Machine-learning estimates, not calculations

* 4H-SiC, Sc_Si-N_i complex: ML-predicted HSE06 binding energy of the pair in charge state -1 0.58 eV
* HfO2 [Pca21], P_Hf substitutional defect next to one Sr atom in place of a host Hf atom: ML-predicted HSE06 binding energy for E_F pinned at the conduction band's bottom -0.32 eV
* silicon, complex of a Cl atom at an interstitial site and interstitial Cu: ML-predicted HSE06 binding energy in the neutral charge state 0.88 eV
* wurtzite GaN, substitutional Sc on the Ga site and the Cu_i defect side by side: ML-HSE06 binding energy (positive if they attract) (Sc_Ga(0) + Cu_i(-1) → Sc_Ga–Cu_i(-1)) 0.45 eV
* α-quartz SiO2, Be atom occupying a Si site next to a vacant Si site: ML-predicted HSE06 binding energy in the neutral charge state 2.36 eV
* α-Al2O3, chlorine substituting for oxygen next to an antimony atom occupying an aluminum site: surrogate HSE06 binding energy (positive if they attract) (Fermi level at the conduction band's bottom) 1.48 eV
* baddeleyite (ZrO2), Mg on Zr's site next to a vacancy of Zr: surrogate HSE06 binding energy (attraction positive) for Mg_Zr(-2) + v_Zr(-2) → Mg_Zr–v_Zr(-4) 0.16 eV
* beta-Si3N4 [P63/m], Li substituting for Si paired with interstitial Mn: ML-estimated HSE06 reaction energy gain for Li_Si(0) + Mn_i(+2) → Li_Si–Mn_i(+2) 3.48 eV
* zinc-blende GaAs, Cu_Ga substitutional defect in the first coordination shell of an interstitial N atom: ML-estimated HSE06 binding energy (positive if they attract) (Cu_Ga(-2) + N_i(0) → Cu_Ga–N_i(-2)) 0.31 eV
* w-AlN, lithium interstitial beside carbon in place of one nitrogen atom: surrogate HSE06 complex binding energy for total charge 0 0.98 eV